Neither calculated nor measured, every value below is a machine-learned model's estimate of what the named method would find. Some random noise has been added.

Using ML-r2SCAN, we find that the segregation energy (minimum dopant energy over interface sites minus its energy within the semiconductor) for magnesium (hcp) on SiGe(001) with the Al_Si substitutional defect at the interface (remark: an idealized interface) is about -1.66 eV.
The table lists the ML-r2SCAN interfacial work of separation for Co2Si-type dinickel silicide (210) coated with barium(110), with 8.9 atoms/nm² of Mn at the boundary (remark: not checked against measurements) as 2.04 J m⁻².
With exchange and correlation described by ML-HSE06, the binding energy (positive if they attract) (between neutral defects) for La on Si's site next to interstitial Pd in diamond cubic Si (Fd-3m) is 2.3 eV.
If you need the defect binding energy (pair and separate parts all uncharged, positive means bound) for C occupying one S site immediately neighbouring a single Hf atom replacing Mo in molybdenum disulfide monolayer, ML-HSE06 gives about 1.14 eV.
ML-r2SCAN | aluminum on germanium(001) with interstitial Hf at the interface (remark: an idealized interface) | segregation energy | -3.32 eV
With the ML-r2SCAN+rVV10 functional, the relaxed adhesion energy (work per area to split the interface, minimized over which surface keeps the impurity) for copper(111) on ilmenite-type zinc metatitanate (0001) with 12.0 H atoms per square nanometre between them (remark: this method failed a lab check: a work of adhesion's change between two substrates) works out to 0.8 J m⁻².
